# Surrogate-model predictions for possibly hypothetical materials (not simulated directly)

[ML-r²SCAN shifted to the HSE06 gap] orthorhombic Ba2ScAlO5 (Imma): coefficient of direct absorption for 589 nm light = 0 per μm
[ML-r²SCAN+rVV10 shifted to the HSE06 gap] Rb3ZnNp2Se6 (C2/m): coefficient of direct absorption for 589 nm light = 5 per μm
[ML-r²SCAN+U shifted to the HSE06 gap] monoclinic SrGaF5 (C2/c): coefficient of direct absorption for 589 nm light = 0 per μm
[ML-r²SCAN+rVV10 shifted to the HSE06 gap] orthorhombic CsAgZrSeS2 (Cmcm): coefficient of direct absorption for 589 nm light = 4 per μm